Throughout this document, values are a machine-learned model's estimates of what the named functional would produce, not calculations or measurements. Some random noise has been added.

When the Rh(111)-on-VN(001) (rock salt structure) interface carrying 5.4e14 atoms/cm² of Cl (remark: this method has passed no lab check, and failed one on pairs that react) is treated with ML-predicted r2SCAN+rVV10, the relaxed separation work (lower of the values for leaving the impurity on the film or on the substrate) is 0.6 J/m2.
Q: What is the ML-predicted r2SCAN separation energy per unit area (after relaxation, impurity kept on the side that minimizes the energy) for a layer of Pt(001) on a substrate of LiCl(001) (rock salt structure) with Cl at 13.6 atoms per nm² sandwiched between them (remark: not checked against measurements)? A: about 0.1 J/m².
According to ML-predicted r2SCAN+rVV10, the work of separation (relaxed separated slabs minus the joined interface, per unit area, with the impurity on its preferred side) for Ru(0001) bonded to Y2SiO5(-111) (X2 oxyorthosilicate structure) with an amount of B equivalent to 3/4 ML in between (remark: this method failed a lab check: a work of adhesion's change between two substrates) equals about 1.83 J/m².
Note that the ML-predicted r2SCAN+rVV10 film-substrate work of separation (including relaxation, with the impurity remaining on the surface where it is more stable) for CuPd(110) in contact with In2O3(110) (bixbyite structure) across an interface containing C at a dose of 1.1e15 cm^-2 (remark: this method failed a lab check: a work of adhesion's change between two substrates) is 1.1 J/m².
The relaxed work of separation for an overlayer of NiAl(110) on bixbyite-type Sc2O3(110) with F at a coverage of 0.33 ML at the buried interface (remark: this method failed a lab check: a work of adhesion's change between two substrates), according to ML-predicted r2SCAN+rVV10, is 0.9 J/m2.
The ML-predicted r2SCAN+rVV10 functional places the relaxed adhesion energy (work per area to split the interface, minimized over which surface keeps the impurity) for the CoAl(110)/Al-ended AlB2(0001) (aluminium diboride structure) junction incorporating N at 3.5 atoms per nm² (remark: this method has passed no lab check, and failed one on pairs that react) at about 2.76 J/m2.
Note that the ML-predicted r2SCAN relaxed separation work for the TiN(001)/RuSi(110) (caesium chloride structure) interface after the addition of S at 10.2 atoms per nm² (remark: not checked against measurements) is 0.6 J/m2.
Q: What is the ML-predicted r2SCAN+rVV10 relaxed separation work for Ir(111) deposited over O at a coverage of 1/2 ML on ilmenite-type ZnTiO3(0001) (remark: this method failed a lab check: a work of adhesion's change between two substrates)? A: 0.6 J/m2.
With the ML-predicted r2SCAN functional, the interfacial work of separation for Mo2N(101) (anti-anatase structure) coated with Sn(100), with Al at an areal density of 7.9 nm^-2 at the boundary (remark: not checked against measurements) works out to 1.06 J/m².
